Surrogate-model predictions

According to ML-HSE06, a nearest-neighbor pair of a cobalt atom at an interstitial site and a molybdenum atom occupying a gallium site in β-Ga2O3 has a binding energy (positive if they attract) (Mo_Ga(+1) + Co_i(+2) → Mo_Ga–Co_i(+3)) of -0.86 eV.
According to ML-estimated HSE06, Zn substituting for B beside Mo in place of one B atom in zinc-blende BAs (remark: shallow levels aren't counted) has a thermodynamic charge transition level (0/-1) from the valence band of 1.5 eV.
According to ML-estimated HSE06, the B_Si-Mo_Zr complex in ZrSiO4 in I41/amd has a binding energy at E_F = the valence band's top of -0.32 eV.
According to ML-estimated HSE06, C on Ge's site next to interstitial Cu in Ge-I has a neutral-state association energy of 0.03 eV.
According to ML-HSE06, palladium migration by the interstitial mechanism in La2O3 in P-3m1 (hexagonal, charge +1) has a diffusion barrier of 0.74 eV.
At the ML-estimated HSE06 level, the 1NN complex of a single Be atom replacing B with the F-on-N substitution in h-BN in P63/mmc shows a binding energy with the Fermi level at mid-gap of 3.52 eV.
At the surrogate HSE06 level, Ag occupying one Hf site immediately neighbouring a single Ta atom replacing Hf in m-HfO2 (remark: shallow levels aren't counted) shows a transition level above valence band (-2/-3) of 5.23 eV.
According to estimated r2SCAN, Sr_Si bound to a nearest-neighbour Si vacancy in charge state -4 in SiC in F-43m (3C) has a migration energy of 4.11 eV.
At the ML-predicted r2SCAN level, interstitial Nb diffusion in YF3 in Pnma (orthorhombic, charge +3) shows an energy barrier for diffusion (excluding formation) of 2.02 eV.
According to ML-predicted HSE06, the In_Ti substitutional defect adjacent to the B-on-Ti substitution in tetragonal SrTiO3 (remark: shallow levels aren't counted) has a transition level above valence band (-1/-2) of 0.72 eV.
At the ML-predicted HSE06 level, O substituting for As paired with a Mn_i interstitial in zinc-blende GaAs shows an equilibrium binding energy at the valence band's top of -0.08 eV.
According to ML-estimated HSE06, a nearest-neighbor pair of an extra, interstitial O atom and a Si_Zn substitution in crystalline InGaZnO4, with Ga and Zn ordered in rows has a binding energy of the complex formed via Si_Zn(+2) + O_i(-2) → Si_Zn–O_i(0) of 2.06 eV.
According to ML-estimated HSE06, mobile interstitial B in the +1 charge state in ZnO (wurtzite) has an energy barrier for diffusion (excluding formation) of 1.13 eV.
According to ML-predicted HSE06, P replacing a Sc atom next to a H_i interstitial in cubic Sc2O3 has a charge-neutral pair binding energy of 3.06 eV.
According to ML-r2SCAN, the +1 state of mobile interstitial Mo in InGaAs2 (ordered zinc-blende) has a diffusion barrier of 0.67 eV.
At the ML-estimated HSE06 level, the F_i-Fe_i complex in diamond cubic Si in Fd-3m (remark: shallow levels aren't counted) shows a +2/+1 thermodynamic level (from VBM) of 0.1 eV.